A fitted model's guesses.

Task: estimate the ML-r2SCAN with hybrid band edges result for an amorphous NbO1.82N0.45/GaAs stack (remark: a learned potential made the glass; this method failed a lab check).
Answer: CBO (Nb1O1.82N0.45 − GaAs) 0.29 eV

Q: What does ML-r2SCAN with hybrid band edges give for an amorphous Hf0.8Ta0.2O2.1/GaSb stack (remark: a learned potential made the glass; this method failed a lab check)?
A: The CBO (Hf0.8Ta0.2O2.1 − GaSb) is 2.04 eV.